Surrogate-model predictions for possibly hypothetical materials

CaPb₂Rb₂S₄ (No. 38); ML-r²SCAN + SOC; r2SCAN band gap with spin-orbit coupling: 1.16 eV